# ML estimates for possibly hypothetical materials (not first-principles results)

We ran an ML model of a dielectric-dependent hybrid + spin-orbit coupling on PbHfO3/KTa0.5Sb0.5O3 (substrate: LaScO3(001)) (remark: this method failed a lab check) and found that its electron barrier from the first layer into the second is 0.05 eV.